Estimates for ideal, clean interfaces

[ML-predicted r²SCAN+rVV10] Cmcm ScGe(001) on I41/amd Mg2NF(100) (remark: this method failed a lab check: work of separation): work of separation per unit area = 1.42 J/m2
[ML-predicted r²SCAN+rVV10] PtSn₂(111) on a BaSnO₃(100) substrate (remark: this method failed a lab check: work of separation): work of separation per unit area = 1.14 J/m2